ML-r2SCAN gives amorphous Al$_{0.95}$Hf$_{0.05}$O$_x$N$_y$ (N/(N+O) = 0.26) (remark: a learned potential made the glass) a total dielectric constant (electronic + ionic) of 9.7.
ML-r²SCAN+rVV10 with HSE06 band edges predicts that Pm-3n Nb3Te(110) on I-4 ZnAl2Te4(100) (remark: this method failed a lab check) has a barrier height Φ$_{Bn}$ of 1.33 eV.
ML-r2SCAN predicts that Ca$_2$RhIr$_3$Ge$_4$ in P-4m2 has a ΔH$_f$ of -0.72 eV per atom.
ML-r2SCAN gives Tc3Sn on amorphous ZrO2 (remark: a learned potential made the glass; this method failed a lab check) a WF_eff of 4.27 eV.